These calculated values have been blurred a little, so none is exact

1. zinc-blende GaSb [F-43m], interstitial H beside a missing Sb atom: approximate HSE06 (remark: v_Sb–H_i(-1) can rearrange into a lower defect; v_Sb–H_i can rearrange into a lower defect; v_Sb can rearrange into a lower defect; the host may rearrange around H_i(-1)) binding energy of the -1 complex 1.51 eV
2. polar orthorhombic HfO2, Ti on Hf's site next to a vacancy of Hf: approximate HSE06 (remark: Ti_Hf–v_Hf(-5) may not be converged; Ti_Hf–v_Hf can rearrange into a lower defect; v_Hf(-4) may not be converged; v_Hf can rearrange into a lower defect) stabilization energy of the pair in Ti_Hf(-1) + v_Hf(-4) → Ti_Hf–v_Hf(-5) -0.39 eV
3. monoclinic ZrO2 [P21/c], Ge_Zr-Nb_Zr pair: approximate HSE06 energy lowering upon pairing, Ge_Zr(-2) + Nb_Zr(+1) → Ge_Zr–Nb_Zr(-1) 0.47 eV
4. rutile GeO2, Si at a site normally held by Ge as a nearest neighbour of a vacancy on the Ge sublattice: approximate HSE06 (remark: Si_Ge–v_Ge can rearrange into a lower defect; v_Ge can rearrange into a lower defect) complex binding energy, Si_Ge(0) + v_Ge(-2) → Si_Ge–v_Ge(-2) 0.12 eV
5. alpha-Al2O3 [R-3c], Mg_Al-Si_Al complex: approximate HSE06 complex binding energy with E_F at mid-gap 0.24 eV
6. wurtzite AlN, nearest-neighbor pair of Y substituting for Al and C on the N site: approximate HSE06 (remark: C_N–Y_Al(+4) may not be converged; C_N(+4) may not be converged) binding energy of the +4 complex 0.96 eV
7. rock-salt MgO, interstitial He atom carrying total charge 0: approximate HSE06 migration barrier (in all three dimensions) 1.16 eV
8. 4H-SiC, O substituting for C next to a S atom occupying a C site: approximate HSE06 reaction energy gain for O_C(0) + S_C(+1) → O_C–S_C(+1) 1.14 eV
9. Ge [Fd-3m], interstitial Ag atom with charge +1, diamond-cubic: approximate HSE06 migration barrier (in all three dimensions) 0.43 eV
10. crystalline InGaZnO4, with Ga and Zn ordered in rows, Sn_int in the +2 charge state: approximate r2SCAN (remark: r2SCAN's barrier changed by -0.48 eV from the smaller supercell to the larger, so it may not be converged in the cell's size; In r2SCAN a form with the displaced host atom further from the guest, or the host further rearranged, lies up to 0.3 eV below the lowest compact form) long-range migration barrier (along [0 1 0]) 1.64 eV
11. fluorite CaF2, La on Ca's site next to a vacancy of Ca: approximate HSE06 (remark: the host may rearrange around La_Ca–v_Ca(+1); the host may rearrange around v_Ca(0)) binding energy (positive if they attract) (La_Ca(+1) + v_Ca(0) → La_Ca–v_Ca(+1)) 0.01 eV
12. wurtzite GaN, single C atom replacing Ga next to the C_Ga substitutional defect: approximate HSE06 transition level above valence band (-1/-2) 3.07 eV
13. zinc-blende AlAs, Te_As-V_Al pair: approximate HSE06 +1/0 level, VBM-referenced 0.06 eV
14. wurtzite ZnO, Al replacing a Zn atom next to F on the O site: approximate HSE06 binding energy (Fermi level at the valence band's top) -0.91 eV
15. silicon, As_Si-V_Si pair: approximate HSE06 binding energy when E_F lies at the valence band's top 0.37 eV
16. zircon-type ZrSiO4, substitutional nitrogen on the oxygen sublattice: approximate HSE06 (+2/+1) level measured from the valence band maximum 1.29 eV